Machine-learning estimates, not calculations

ML-estimated HSE06 gives the Mg_Zr substitutional defect next to substitutional K on the Si site in zircon, ZrSiO4 a binding energy (positive if they attract) (K_Si(-3) + Mg_Zr(-2) → K_Si–Mg_Zr(-5)) of -1.44 eV.

ML-HSE06 gives the Si_Hf substitutional defect as a nearest neighbour of an extra Cr atom between lattice sites in monoclinic HfO2 [P21/c] an association energy for Si_Hf(0) + Cr_i(+2) → Si_Hf–Cr_i(+2) of 1.51 eV.

surrogate HSE06 gives a complex of one Zn atom in place of a host Ge atom and substitutional Pt on the Ge site at nearest-neighbour separation in diamond-cubic Ge a neutral complex dissociation energy of 1.11 eV.

ML-predicted HSE06 predicts that a nearest-neighbor pair of Ti in place of one Si atom and substitutional Cl on the C sublattice in 4H-SiC has a binding energy (positive if they attract) (Cl_C(+2) + Ti_Si(0) → Cl_C–Ti_Si(+2)) of 1.46 eV.

ML-estimated HSE06 predicts that C at a site normally held by Al immediately neighbouring an extra Cu atom between lattice sites in α-Al2O3 has a complex binding energy, C_Al(+1) + Cu_i(+2) → C_Al–Cu_i(+3) of 0.57 eV.

surrogate HSE06 predicts that Cl on P's site next to Mg on In's site in zinc-blende InP has a binding energy for all-neutral constituents of 1.97 eV.

estimated HSE06 gives substitutional Ca on the Ge sublattice next to a vacancy on the O site in rutile GeO2 a binding energy of the pair in charge state 0 of 2.51 eV.

estimated HSE06 predicts that Ca on Si's site next to I on N's site in β-Si3N4 has a stabilization energy of the pair in Ca_Si(-1) + I_N(+2) → Ca_Si–I_N(+1) of 2.55 eV.

ML-HSE06 predicts that S on O's site next to interstitial O in monoclinic Ga2O3 has a complex binding energy for total charge +5 of 1.26 eV.

ML-HSE06 predicts that Sc on Zr's site next to interstitial Ni in monoclinic ZrO2 has a pair binding energy for a Fermi level at mid-gap of 0.52 eV.

ML-predicted HSE06 gives Au on the C site paired with a Cl_i interstitial in diamond a neutral complex dissociation energy of 4.5 eV.

estimated HSE06 predicts that the first-neighbour pair formed by Al on the Zn sublattice and Hf on the Zn sublattice in wurtzite ZnO has a neutral binding energy of -0.87 eV.

ML-estimated HSE06 gives a vacancy on the Se sublattice and Ta occupying one Zn site side by side in zinc-blende ZnSe [F-43m] an energy lowering upon pairing, Ta_Zn(+1) + v_Se(+2) → Ta_Zn–v_Se(+3) of -0.69 eV.

ML-HSE06 gives the nearest-neighbour pair of Al at a site normally held by W and Cl at an interstitial site in 2H-WSe2 [P63/mmc] a pair binding energy at total charge -2 of 1.88 eV.

ML-estimated HSE06 predicts that the C_Sn-Si_Sn pair in α-SnO has a charge-neutral pair binding energy of 0.3 eV.

surrogate HSE06 predicts that the As_Si-Zr_Si pair in HfSiO4 [I41/amd] has a binding energy (positive if they attract) (As_Si(-1) + Zr_Si(0) → As_Si–Zr_Si(-1)) of 0.26 eV.

ML-estimated HSE06 gives Ca in place of one Ga atom paired with interstitial N in zinc-blende GaAs a binding energy (positive if they attract) (between neutral defects) of 1.05 eV.

surrogate HSE06 predicts that a single Ni atom replacing Ce and a single N interstitial on neighbouring sites in ceria (CeO2) [Fm-3m] has a neutral-state association energy of 2.88 eV.

ML-estimated HSE06 predicts that a Si vacancy paired with interstitial Co in diamond cubic Si has a binding energy associated with v_Si(-2) + Co_i(+1) → v_Si–Co_i(-1) of 2.04 eV.

ML-predicted HSE06 gives Mg at a Ga site next to a Ni interstitial in wurtzite GaN a binding energy (Fermi level at mid-gap) of 0.89 eV.

estimated HSE06 predicts that C on N's site next to Si on B's site in BN [F-43m] has a binding energy of the complex formed via C_N(0) + Si_B(+1) → C_N–Si_B(+1) of 0.27 eV.

ML-estimated HSE06 predicts that Ca substituting for Al next to Ta replacing an Al atom in zinc-blende AlAs has a complex binding energy for total charge -1 of 0.12 eV.

ML-HSE06 gives substitutional Fe on the Hf site directly beside a single N atom replacing O in Hf0.5Zr0.5O2 in hafnia's polar orthorhombic form, with Hf and Zr in alternate (001) planes an energy gain upon Fe_Hf(0) + N_O(+5) → Fe_Hf–N_O(+5) of 1.6 eV.

surrogate HSE06 gives a nearest-neighbor pair of an extra, interstitial Li atom and a F_O substitution in α-quartz SiO2 a binding energy with pair and constituents neutral of 4.28 eV.